Machine-learning estimates, not calculations

According to ML-HSE06, Sn on the C sublattice and an interstitial Cu atom on neighbouring sites in diamond (remark: shallow levels aren't counted) has a transition level above valence band (+1/0) of 3.4 eV.
According to ML-estimated HSE06, the Au_Si-Fe_Si pair in silicon has a charge-neutral pair binding energy of 1.12 eV.